ML-r2SCAN+rVV10 gives Lu2O13Te5 (space group P2, monoclinic) a compression modulus of 48.4 GPa. ML-PBEsol + spin-orbit coupling gives Co5Pb3Pt6 (space group Pmm2, orthorhombic) an electrical resistivity at 300 K of 38.5 μΩ·cm. ML-r2SCAN+rVV10 with HSE06 band edges gives rhombohedral ZrCl2(0001) grown on trigonal La2O3(0001) a valence band offset ΔEv (positive if lower in La2O3) of 1.96 eV. ML-HSE06 gives WMoSeS3 (space group P-6m2) an ε∞ of 11.2. ML-r2SCAN+rVV10 gives amorphous GaGeTe (atomic ratio Ga:Ge:Te = 28:25:47) (remark: a learned potential made the glass) an energy of formation from the elements of -0.13 eV/atom. ML-r2SCAN gives the neutral Ag vacancy in AgPd5Zn4 (space group P4/mmm, tetragonal) (under silver-rich conditions) an E_f of 0.90 eV. ML-r2SCAN gives Ba2CuSn3 (space group P3m1) a ΔHf of -0.58 eV/atom. ML-LDA predicts that BN2Ti3 (space group Immm, orthorhombic) has an estimated VBM–CBM gap of 0.00 eV. ML-r2SCAN+rVV10 with HSE06 band edges gives Pb on Bi's site in SrBi2O4 (space group C2/m) (remark: further charges may be stable) an acceptor ionization energy (0/-) of 1.14 eV. ML-r2SCAN+rVV10 predicts that the ClH2LuO2(001) surface (space group Pnma, orthorhombic) (from the bulk band edges) has an ionization potential (IP) of 7.49 eV. ML-HSE06 + spin-orbit coupling predicts that the CdS0.375Se0.5625Te0.0625–HgxZn1−xTe (x = 0.3125) heterointerface on a (110) InP substrate (remark: this method failed a lab check) has a valence band offset ΔEv (positive if lower in Hg0.3125Zn0.6875Te) of -1.15 eV. ML-r2SCAN+U predicts that NiSc2O5 (space group C2/c) (at 300 K) has a lattice thermal conductivity κl in the absence of isotopic disorder of 9.1 W/(m·K).